Rough figures, taken from calculations and perturbed at random.

For the ΔSBH for electrons of the P-doped a-Co0.50Si0.50/Si contact (sample 2, dopant on Si site 1 in plane 2, with 4 Si neighbors), approximate HSE06 (Ansatz, unrelaxed, k points: 2) yields -0.6 eV.
If you need the shift in band alignment of In0.5Al0.5As with respect to InP for As- or P-site Sb at the In0.5Al0.5As-on-InP(001) interface (0.72·10¹⁴ at./cm²), approximate DFT (r2SCAN) gives about 0.0 eV.
For H migration by the interstitial mechanism in Si2N2O (Cmc21, orthorhombic, charge -1), we find the approximate DFT (r2SCAN) upper limit on E_mig for (1 0 0) in-plane diffusion to be 1.14 eV.
The table lists the approximate DFT (r2SCAN) formation energy of a vacancy for W-vacancy-assisted migration of W-site Al in W as about 3.3 eV.
The approximate DFT (r2SCAN) functional places the strongest segregation energy for the Au(Zn) alloy at 450 K at -0.58 eV.
The short answer is that the approximate r²SCAN+rVV10 with HSE06 band edges conduction-band edge of InGaP2 above that of Bi2O2S for the InGaP2(001) [zincblende (100)]/Bi2O2S(110) heterointerface is 1.44 eV.
Going by approximate DFT (r2SCAN), the shift in band alignment of In0.5Al0.5As with respect to In0.5Ga0.5As for Sc replacing Al, Ga or In at the interface of In0.5Al0.5As grown on (001) In0.5Ga0.5As (0.72·10¹⁴ at./cm²) should be about 0.0 eV.
At the approximate hybrid DFT (HSE06) level, the binding energy E_b ((Mg_Si–V_Si)^{0} formed from Mg_Si^{0} + V_Si^{0}, > 0 is attractive) for Mg on Si's site next to a vacancy of Si in 4H-SiC (P63mc) (remark: Mg_Si–v_Si(0) can rearrange into a lower defect; Mg_Si–v_Si can rearrange into a lower defect; v_Si can rearrange into a lower defect) is about 1.58 eV.
At the approximate DFT (r2SCAN) level, the ΔE_seg (In0.5Ga0.5P bulk → interface) for Ga- or In-site Cd at the In0.5Ga0.5P-on-GaAs(001) interface (0.78·10¹⁴ at./cm²) is -0.1 eV.
In approximate HSE06+SOC, the conduction-band edge of Zn0.625Mg0.375S0.6875Se0.3125 above that of Ge associated with the Ge/Zn0.625Mg0.375S0.6875Se0.3125 heterojunction, strained to GaAs (110) (remark: this method failed a lab check: barrier for electrons) is about 0.38 eV.
For the rhombohedral GeTe(11-20)/SiO2(100) (P41212) heterointerface, the conduction-band edge of GeTe above that of SiO2 expected from approximate r²SCAN+rVV10 with HSE06 band edges is about -3.18 eV.
Approximate hybrid DFT (HSE06) binding energy E_b ((P_Si–H_i)^{4-} formed from P_Si^{3-} + H_i^{-}, > 0 is attractive) for a P_Si-H_i pair in sinoite (Si2N2O) (remark: some electrons of P_Si–H_i(-4) may be the host's own; P_Si–H_i(-4) may not be converged; the host may rearrange around P_Si–H_i(-4); some electrons of P_Si(-3) may be the host's own): 0.17 eV.
If approximate DFT (r2SCAN) is used for Sb interstitial migration in ordered ferroelectric Hf0.5Zr0.5O2 (charge state -1) (remark: In r2SCAN a form with the displaced host atom further from the guest, or the host further rearranged, lies up to 0.4 eV below the lowest compact form), the resulting upper limit on E_mig for (0 1 0) in-plane diffusion is 0.99 eV.
Modelling C_Ge in the film at the a-Ti0.50(Si,Ge)0.50/Si0.5Ge0.5 interface (sample 17, site 1, neighbors: 3 Ge, 1 Si) with approximate HSE06+SOC, one finds that the impurity segregation energy from the bulk is about 0.12 eV.
Approximate hybrid DFT (HSE06) (0/-) charge transition level below the CBM for Sn on Hf's site next to Ti on Hf's site in monoclinic HfO2 (P21/c): 2.0 eV.
For Ti migration by the vacancy mechanism in Rh (Fm-3m, fcc, on Rh's site, paired with a vacancy of Rh), the E_a for diffusion expected from approximate DFT (r2SCAN) is about 3.65 eV.
What does approximate r²SCAN+rVV10 with HSE06 band edges give for the valence-band edge of BiClTe above that of MoSi2N4 of MoSi2N4/BiClTe bilayer (remark: this method failed a lab check: barrier for holes)? about 0.2 eV.
